Y₄O₄Se₃ in Amm2
functional: ML-DFT (r2SCAN)
estimated band gap: 1.50 eV

Ni3P2O8 in Pbcn
functional: ML-DFT (r2SCAN)
estimated band gap: 2.34 eV